Estimated by a model fitted to DFT

At the ML-predicted r2SCAN+rVV10 level, the MoB(001)/Mo2N(001) interface shows a work per unit area to separate the interface into two free surfaces of 4.53 J m-2. According to ML-predicted r2SCAN+rVV10, Imm2 Cu2GeTe3(101) on Cmc21 K2S3(110) (remark: this method failed a lab check: work of separation) has a work per unit area to separate the interface into two free surfaces of 0.44 J m-2. According to ML-predicted r2SCAN+rVV10, the NaAlF4(010)/BaMoO4(101) interface has a work per unit area to separate the interface into two free surfaces of 0.55 J m-2. At the ML-predicted r2SCAN+rVV10 level, the V3B2(201)/Co2MnSi(110) interface shows a work per unit area to separate the interface into two free surfaces of 4.99 J m-2. According to ML-predicted r2SCAN+rVV10, the NiSi(111)/Sr(001) interface (remark: this method has passed no lab check, and failed one on pairs that react) has a reversible work per unit area to separate the interface into two free surfaces of 1.88 J m-2. According to ML-predicted r2SCAN+rVV10, the NdHg(110)/CaCN2(11-20) interface (remark: this method failed a lab check: work of separation) has a work per unit area to separate the interface into two free surfaces of 0.94 J m-2. According to ML-predicted r2SCAN+rVV10, the VN(001)/La(001) interface (remark: this method has passed no lab check, and failed one on pairs that react) has a reversible work per unit area to separate the interface into two free surfaces of 2.03 J m-2. According to ML-predicted r2SCAN+rVV10, the B-terminated VB2(0001)/Pd(001) interface (remark: this method has passed no lab check, and failed one on pairs that react) has a reversible work per unit area to separate the interface into two free surfaces of 4.35 J m-2. According to ML-predicted r2SCAN+rVV10, the Ba2In2O5(100)/Ba3In2O6(001) interface has a work per unit area to separate the interface into two free surfaces of 1.28 J m-2. According to ML-predicted r2SCAN+rVV10, Pm-3m Cu3Au(110) on Fm-3m Ir(110) has a work per unit area to separate the interface into two free surfaces of 5.09 J m-2. At the ML-predicted r2SCAN+rVV10 level, Cmcm ZrGe2(021) on F-43m BAs(110) (remark: this method failed a lab check: work of separation) shows a work per unit area to separate the interface into two free surfaces of 1.36 J m-2. According to ML-predicted r2SCAN+rVV10, R-3m SrCN2(11-20) on P4/nmm CaHBr(001) has a work per unit area to separate the interface into two free surfaces of 0.25 J m-2.